Within ML-r2SCAN+rVV10 with HSE06 band edges, a film of Ti4O5(100) (I4/m) on ZrO2(111) (Fm-3m) (remark: this method failed a lab check) is found to have an electron barrier of 0.64 eV.
Pm-3m ScRh3(100) on R-3m GeSb2Te4(0001) was studied in ML-r2SCAN+rVV10 with HSE06 band edges (remark: this method failed a lab check), where its electron barrier equals 0.06 eV.
a film of PrPt2(100) (Fd-3m) on Cu2HgSiTe4(001) (I-42m) was studied in ML-r2SCAN+rVV10 with HSE06 band edges (remark: this method failed a lab check; 4f levels left out), where its electron barrier equals 0.35 eV.
Within ML-r2SCAN+rVV10 with HSE06 band edges, Pm-3m YPt3(110) on R-3 In6WO12(11-20) (remark: this method failed a lab check) is found to have an electron barrier of 0.32 eV.
Within ML-r2SCAN+rVV10 with HSE06 band edges, a film of Nb3Te(110) (Pm-3n) on Ho2O2Se(0001) (P-3m1) (remark: this method failed a lab check; 4f levels left out) is found to have an electron barrier of 0.88 eV.
Within ML-r2SCAN+rVV10 with HSE06 band edges, Cmce CoGe2(110) on F-43m AlSb(110) (remark: this method failed a lab check) is found to have an electron barrier of 0.97 eV.
a film of FeCo(110) (Pm-3m) on AgGaSe2(110) (I-42d) was studied in ML-r2SCAN+rVV10 with HSE06 band edges (remark: this method failed a lab check), where its electron barrier equals -0.07 eV.
a film of Ti5Te4(110) (I4/m) on AlGaN2(100) (Pmc2_1) [wurtzite (11-20)], lattice match 3 was studied in ML-r2SCAN+rVV10 with HSE06 band edges (remark: this method failed a lab check), where its electron barrier equals 1.77 eV.
a film of Sn(110) (I4_1/amd) on Bi4Te3(10-14) (R-3m) was studied in ML-r2SCAN+rVV10 with HSE06 band edges (remark: this method failed a lab check), where its electron barrier equals 0.10 eV.
a film of AuSn4(001) (Ccce) on SiS2(100) (Ibam) was studied in ML-r2SCAN+rVV10 with HSE06 band edges (remark: this method failed a lab check), where its electron barrier equals 1.09 eV.
Fm-3m NbN(100) on F-43m BAs(110) was studied in ML-r2SCAN+rVV10 with HSE06 band edges (remark: this method failed a lab check), where its electron barrier equals 1.58 eV.
a film of Nb4O5(100) (P4_2/nmc) on LiF(100) (Fm-3m) was studied in ML-r2SCAN+rVV10 with HSE06 band edges (remark: this method failed a lab check), where its electron barrier equals 4.88 eV.
a film of ZrC(100) (Fm-3m) on LiZnN(110) (F-43m) was studied in ML-r2SCAN+rVV10 with HSE06 band edges (remark: this method failed a lab check), where its electron barrier equals 0.62 eV.
C2/m NbSb2(20-1) on Pnma GdGaO3(001) was studied in ML-r2SCAN+rVV10 with HSE06 band edges (remark: this method failed a lab check; 4f levels left out), where its electron barrier equals 2.21 eV.
Within ML-r2SCAN+rVV10 with HSE06 band edges, a film of Cd(0001) (P6_3/mmc) on YN(100) (Fm-3m) (remark: this method failed a lab check) is found to have an electron barrier of -0.18 eV.
I4/mmm SrGa4(103) on Fm-3m CaSe(100) was studied in ML-r2SCAN+rVV10 with HSE06 band edges (remark: this method failed a lab check), where its electron barrier equals 0.91 eV.